Neural-network predictions for possibly hypothetical materials (not first-principles results).

| Formula | Functional | Result |
|---|---|---|
| Si0.3125Ge0.6875/Si0.53125Ge0.46875 on GaAs(110) | ML-HSE06+SOC | predicted bandgap of Si₀.₃₁₂₅Ge₀.₆₈₇₅ 0.9 eV |
| In₀.₅Al₀.₀₆₂₅Ga₀.₄₃₇₅As/InAs₁₋ₓPₓ (x = 0.75) interface on InP(001) | ML-HSE06+SOC | predicted bandgap of In₀.₅Al₀.₀₆₂₅Ga₀.₄₃₇₅As 0.7 eV |
| HgₓMg₁₋ₓS (x = 0.375)/InₓAl₁₋ₓAs (x = 0.125) interface on GaAs(001) | ML-HSE06+SOC | predicted bandgap of Hg₀.₃₇₅Mg₀.₆₂₅S 2.3 eV |
| In0.0625Ga0.9375As/AlSb on In0.875Al0.125P(001) | ML-HSE06+SOC | predicted bandgap of In₀.₀₆₂₅Ga₀.₉₃₇₅As 0.7 eV |
| In₀.₁₂₅Ga₀.₈₇₅As₀.₁₂₅P₀.₈₇₅/ZnₓMg₁₋ₓSe (x = 0.875) interface on InP(001) | ML-HSE06+SOC | predicted bandgap of In₀.₁₂₅Ga₀.₈₇₅As₀.₁₂₅P₀.₈₇₅ 1.1 eV |
| Al0.375Ga0.625As0.6875P0.3125/GaAs0.8125P0.1875 on GaAs(001) | ML-HSE06+SOC | predicted bandgap of Al₀.₃₇₅Ga₀.₆₂₅As₀.₆₈₇₅P₀.₃₁₂₅ 1.9 eV |
| InP/Al₀.₆₂₅Ga₀.₃₇₅As₀.₀₆₂₅Sb₀.₉₃₇₅ interface on InP₀.₈₁₂₅Sb₀.₁₈₇₅(001) | ML-HSE06+SOC | predicted bandgap of InP 1.2 eV |
| In₀.₀₆₂₅Al₀.₆₈₇₅Ga₀.₂₅Sb/InAs interface on InAs(001) | ML-HSE06+SOC | predicted bandgap of In₀.₀₆₂₅Al₀.₆₈₇₅Ga₀.₂₅Sb 1.3 eV |
| CdS0.125Se0.875/AlAs on GaSb(001) | ML-HSE06+SOC | predicted bandgap of CdS₀.₁₂₅Se₀.₈₇₅ 1.4 eV |
| In₀.₁₈₇₅Al₀.₂₅Ga₀.₅₆₂₅As/In₀.₁₂₅Al₀.₃₁₂₅Ga₀.₅₆₂₅As₀.₁₈₇₅Sb₀.₈₁₂₅ interface on GaP(001) | ML-HSE06+SOC | predicted bandgap of In₀.₁₈₇₅Al₀.₂₅Ga₀.₅₆₂₅As 1.4 eV |
| Si₁₋ₓGeₓ (x = 0.75)/In₀.₈₇₅Ga₀.₁₂₅As₀.₀₆₂₅P₀.₉₃₇₅ interface on Si₀.₈₇₅Ge₀.₁₂₅(001) | ML-HSE06+SOC | predicted bandgap of Si₀.₂₅Ge₀.₇₅ 0.7 eV |
| InₓAl₁₋ₓN (x = 0.3125)/AlₓGa₁₋ₓN (x = 0.75) interface on GaN(0001) | ML-HSE06+SOC | predicted bandgap of In₀.₃₁₂₅Al₀.₆₈₇₅N 2.9 eV |
| Al₀.₁₈₇₅Ga₀.₈₁₂₅As₀.₀₆₂₅P₀.₉₃₇₅/InₓAl₁₋ₓP (x = 0.3125) interface on GaAs₀.₃₄P₀.₆₆(110) | ML-HSE06+SOC | predicted bandgap of Al₀.₁₈₇₅Ga₀.₈₁₂₅As₀.₀₆₂₅P₀.₉₃₇₅ 2.2 eV |
| In0.1875Ga0.8125P0.8125Sb0.1875/Al0.375Ga0.625As0.5625Sb0.4375 on InP(001) | ML-HSE06+SOC | predicted bandgap of In₀.₁₈₇₅Ga₀.₈₁₂₅P₀.₈₁₂₅Sb₀.₁₈₇₅ 1.1 eV |
| Zn0.1875Cd0.8125Se/Al0.25Ga0.75P0.0625Sb0.9375 on ZnTe(001) | ML-HSE06+SOC | predicted bandgap of Zn₀.₁₈₇₅Cd₀.₈₁₂₅Se 1.4 eV |
| InAs0.9375Sb0.0625/In0.25Al0.75As0.625Sb0.375 on GaSb(001) | ML-HSE06+SOC | predicted bandgap of InAs₀.₉₃₇₅Sb₀.₀₆₂₅ 0.19 eV |
| Si₁₋ₓSnₓ (x = 0.03125)/Si₁₋ₓGeₓ (x = 0.125) interface on Si₀.₃₇₅Ge₀.₆₂₅(001) | ML-HSE06+SOC | predicted bandgap of Si₀.₉₆₈₇₅Sn₀.₀₃₁₂₅ 0.7 eV |
| Hg₀.₁₂₅Zn₀.₃₇₅Mg₀.₅S₀.₄₃₇₅Se₀.₅₆₂₅/In₀.₃₁₂₅Ga₀.₆₈₇₅As₀.₁₂₅P₀.₈₁₂₅Sb₀.₀₆₂₅ interface on Si₀.₀₆₂₅Ge₀.₉₃₇₅(110) | ML-HSE06+SOC | predicted bandgap of Hg₀.₁₂₅Zn₀.₃₇₅Mg₀.₅S₀.₄₃₇₅Se₀.₅₆₂₅ 2.6 eV |
| GaAs/InAs interface on GaAs(001) | ML-HSE06+SOC | predicted bandgap of GaAs 1.3 eV |
| InₓAl₁₋ₓAs (x = 0.75)/Zn₀.₂₅Cd₀.₁₈₇₅Mg₀.₅₆₂₅S₀.₃₇₅Se₀.₆₂₅ interface on InP(110) | ML-HSE06+SOC | predicted bandgap of In₀.₇₅Al₀.₂₅As 0.9 eV |
| AlₓGa₁₋ₓAs (x = 0.8125)/Ge₁₋ₓSnₓ (x = 0.125) interface on Si(001) | ML-HSE06+SOC | predicted bandgap of Al₀.₈₁₂₅Ga₀.₁₈₇₅As 1.4 eV |
| InₓGa₁₋ₓP (x = 0.5)/ZnS₀.₅Se₀.₄₃₇₅Te₀.₀₆₂₅ interface on GaAs(001) | ML-HSE06+SOC | predicted bandgap of In₀.₅Ga₀.₅P 1.9 eV |
| In₀.₂₅Al₀.₃₁₂₅Ga₀.₄₃₇₅N/AlₓGa₁₋ₓN (x = 0.375) interface on AlN(0001) | ML-HSE06+SOC | predicted bandgap of In₀.₂₅Al₀.₃₁₂₅Ga₀.₄₃₇₅N 2.8 eV |
| InₓGa₁₋ₓAs (x = 0.25)/In₀.₃₇₅Ga₀.₆₂₅As₀.₅P₀.₅ interface on GaAs(001) | ML-HSE06+SOC | predicted bandgap of In₀.₂₅Ga₀.₇₅As 1.0 eV |